Machine-learning estimates, not calculations

We ran surrogate HSE06 on Ga-site B paired with Ga-site Sb in wurtzite GaN and found that its complex binding energy (B_Ga[0] + Sb_Ga[2+] ⇌ (B_Ga–Sb_Ga)[2+], > 0 is attractive) is 0.17 eV.

We ran surrogate HSE06 on Si-site Cu paired with Si-site Ga in alpha-quartz SiO₂ (P3₂21) and found that its complex binding energy (Cu_Si[1-] + Ga_Si[1-] ⇌ (Cu_Si–Ga_Si)[2-], > 0 is attractive) is -0.19 eV.

When Hf-site La paired with the O self-interstitial in monoclinic HfZrO₄ (Pc) (alloy in an ordered configuration) is calculated with estimated HSE06 (remark: shallow levels aren't counted), the ε(1+/2+) − Ev is 0.65 eV.

We ran ML-estimated HSE06 on N migration by the interstitial mechanism in ZrO2 (P21/c) (monoclinic, charge -1) and found that its migration barrier is 2.01 eV.

We ran ML-estimated HSE06 on O-site Cl paired with Na in an interstitial position in bixbyite In₂O₃ (Ia3̄) and found that its complex binding energy (Cl_O[1+] + Naᵢ[1+] ⇌ (Cl_O–Naᵢ)[2+], > 0 is attractive) is -0.29 eV.

When Al-site In paired with vanadium in an interstitial position in α-Al₂O₃ is calculated with ML-estimated HSE06, the complex binding energy (In_Al[0] + vanadiumᵢ[1+] ⇌ (In_Al–vanadiumᵢ)[1+], > 0 is attractive) is 0.31 eV.

We ran ML-HSE06 on Al-site In paired with Al-site Nb in zinc-blende AlAs and found that its complex binding energy (Fermi level at the conduction band minimum, > 0 is attractive) is 0.08 eV.

When a substitutional Al atom paired with a substitutional Au atom in diamond cubic Si (Fd3̄m) is calculated with ML-predicted HSE06 (remark: shallow levels aren't counted), the ε(0/1+) − Ev is 0.13 eV.

When Ge migration by the vacancy mechanism in MgO (Fm-3m) (rock-salt, on Mg's site, paired with a vacancy of Mg, charge 0) is calculated with ML-predicted r2SCAN, the migration barrier is 2.56 eV.

We ran estimated r2SCAN on diffusion of O-site As via O vacancies in wurtzite BeO (-1 charge state) and found that its migration barrier is 4.83 eV.

We ran ML-estimated HSE06 on B-site K paired with B-site W in cubic BN and found that its complex binding energy (K_B[2-] + W_B[0] ⇌ (K_B–W_B)[2-], > 0 is attractive) is 0.78 eV.

When N-site As paired with Al-site Mg in w-AlN is calculated with ML-predicted HSE06 (remark: shallow levels aren't counted), the ε(1+/2+) − Ev is 1.03 eV.

When Ge-site In paired with Si-site Se in zinc-blende SiGe (F4̄3m) (alloy in an ordered configuration) is calculated with ML-estimated HSE06, the complex binding energy (In_Ge[1-] + Se_Si[0] ⇌ (In_Ge–Se_Si)[1-], > 0 is attractive) is 0.56 eV.

When F on C's site next to vanadium (V, which isn't a vacancy) on C's site in 4H-SiC (P63mc) is calculated with ML-predicted HSE06, the complex binding energy (Fermi level at the conduction band minimum, > 0 is attractive) is 1.7 eV.

We ran ML-predicted HSE06 on In on Hf's site next to interstitial N in monoclinic HfO2 (P21/c) (remark: shallow levels aren't counted) and found that its ε(0/1+) − Ev is 2.34 eV.

We ran surrogate HSE06 on K on Zn's site next to Si on O's site in wurtzite ZnO (P63mc) and found that its complex binding energy (K_Zn[1+] + Si_O[4+] ⇌ (K_Zn–Si_O)[5+], > 0 is attractive) is 4.84 eV.

We ran ML-predicted HSE06 on Ga-site Si paired with Cr in an interstitial position in CuAu-I ordered InGaAs₂ (alloy in an ordered configuration) and found that its complex binding energy (Si_Ga[1+] + Crᵢ[1+] ⇌ (Si_Ga–Crᵢ)[2+], > 0 is attractive) is -0.26 eV.

When Se on O's site next to Si on Ce's site in ceria (CeO2) (Fm-3m) is calculated with estimated HSE06 (remark: shallow levels aren't counted), the ε(2+/4+) − Ev is 1.22 eV.

When Ba on Ti's site next to Sb on Ti's site in anatase TiO2 (I41/amd) is calculated with ML-estimated HSE06, the complex binding energy (Ba_Ti[0] + Sb_Ti[1+] ⇌ (Ba_Ti–Sb_Ti)[1+], > 0 is attractive) is 0.09 eV.

We ran ML-HSE06 on Co in an interstitial position paired with Fe in an interstitial position in cubic C (Fd3̄m) (remark: shallow levels aren't counted) and found that its ε(1+/2+) − Ev is 2.06 eV.

When Ga-site Y paired with K in an interstitial position in zinc-blende GaP (F4̄3m) is calculated with ML-HSE06, the complex binding energy (neutral pair from neutral constituents, > 0 is attractive) is 0.14 eV.

We ran ML-estimated HSE06 on Be in an interstitial position paired with Cr in an interstitial position in hexagonal La₂O₃ and found that its complex binding energy (Beᵢ[0] + Crᵢ[1-] ⇌ (Beᵢ–Crᵢ)[1-], > 0 is attractive) is 0.45 eV.

We ran ML-estimated HSE06 on Ga-site In paired with Ga-site Na in zinc-blende GaSb and found that its complex binding energy (In_Ga[0] + Na_Ga[0] ⇌ (In_Ga–Na_Ga)[0], > 0 is attractive) is 0.07 eV.

We ran surrogate HSE06 on Ga-site B paired with Ga-site Li in zinc-blende GaAs (F4̄3m) (remark: shallow levels aren't counted) and found that its ε(2-/1-) − Ev is 0.36 eV.

We ran surrogate HSE06 on O-site S paired with Sn-site Y in rutile SnO₂ and found that its complex binding energy (S_O[2+] + Y_Sn[1-] ⇌ (S_O–Y_Sn)[1+], > 0 is attractive) is 1.23 eV.

We ran surrogate r2SCAN on Y interstitial migration in zinc-blende InP (+3 charge state) and found that its migration barrier is 1.61 eV.

When N-site Se paired with the N self-interstitial in orthorhombic Si₂N₂O (Cmc2₁) is calculated with ML-HSE06, the complex binding energy (Fermi level at the conduction band minimum, > 0 is attractive) is -0.39 eV.

When Zn on Ge's site next to interstitial Li in diamond-cubic Ge (Fd-3m) is calculated with surrogate HSE06, the complex binding energy (Fermi level at the conduction band minimum, > 0 is attractive) is 0.71 eV.

When S-site O paired with Zn-site Ti in zinc-blende ZnS is calculated with surrogate HSE06 (remark: shallow levels aren't counted), the ε(0/1+) − Ev is 2.01 eV.

We ran estimated HSE06 on S-site O paired with Mo-site P in 2H-MoS₂ and found that its complex binding energy (O_S[0] + P_Mo[0] ⇌ (O_S–P_Mo)[0], > 0 is attractive) is 0.16 eV.

We ran estimated HSE06 on B on Ga's site next to W on Zn's site in InGaZnO4 (P2/m) (an ordered alloy) and found that its complex binding energy (Fermi level at the valence band maximum, > 0 is attractive) is 0.16 eV.

When Si-site Fe paired with H in an interstitial position in β-Si₃N₄ is calculated with surrogate HSE06, the complex binding energy (Fe_Si[1-] + Hᵢ[1+] ⇌ (Fe_Si–Hᵢ)[0], > 0 is attractive) is 1.09 eV.